Estimates, from a fitted model

For each compound: ML-estimated mean atomic volume [Å³]; ML-estimated thermal conductivity [W/(m K)]; ML-estimated formation enthalpy [eV/atom]; ML-estimated Vickers hardness [GPa]
B2 Ga2 O7 Tl2 = 14.3 1.73 -2.06 4.25
KCeAs2H2CO7 = 13.7 1.49 -1.86 3.35
I3 Nd1 O9 = 15.6 1.14 -1.07 2.94
C2 Ce5 Cl10 Rb1 [P2₁/c] = 26 0.96 -2.28 2.01
NbNi5 = 11.9 27.7 -0.22 4.95
SOF2 = 16.3 1.44 -1.56 0.84
Cu16 Pd6 Si7 = 12.7 31.4 -0.28 6.7
RbYbHgSe3 = 29 0.75 -1.31 1.25
Ca6 Cr2 K2 N8 O1 = 15.5 2.84 -1.19 5.6
Br1 Ga2 Te3 = 32 1.33 -0.55 1.19
Ho1 Mo1 O8 Sr4 = 14.9 1.66 -3.07 6.9
K3Ta3(InO6)2 [P-62m] = 14.6 2.54 -2.66 6.6
Br10 Ca1 F5 Si18 = 25 1.97 -0.94 2.61
C14 Hg5 Mn3 N16 Se12 = 22 1.58 0.24 1.50
P1 Pr1 Si1 Ti1 = 19.3 8.3 -1.15 8.2
Ag3 Mo2 O8 Rb1 = 15.5 0.73 -1.48 2.12
Ho1 K1 Se2 = 28 2.80 -1.99 1.62
TiGe2Cl9PBr2O5 = 26 1.07 -1.39 1.37
K1 Li1 O9 Si4 = 12.8 2.18 -3.02 6.9
Ba2 H6 O1 V1 = 13.3 2.17 -0.89 3.40
V₀.₅Ta₀.₅N₁.₀₂ = 9.9 27.1 -1.20 19.0
Al1 H5 O12 P3 Rb1 = 11.5 1.33 -2.18 3.21
Tm6SrSi9O28 = 12.7 2.96 -3.51 8.9
As2 Ba1 F2 O7 V2 = 14.4 1.28 -2.41 3.43
Ba2 H5 K1 = 19.5 2.49 -0.52 1.84
Na3Sm2HgSbSe7 = 26 0.461 -1.27 1.61
As1 Cd1 Ni1 = 16.8 21.0 -0.24 3.77
Ag1 Be1 O4 Sb1 = 12.0 3.61 -1.74 6.3
O9 Ti3 Tl2 W1 = 14.4 1.96 -2.56 5.5
H2C5S3O = 13.9 2.57 0.07 2.08
B1 Bi4 O10 Ta1 = 14.0 1.01 -1.92 4.72
AsH₃CClOI₉ = 31 0.59 -0.22 0.94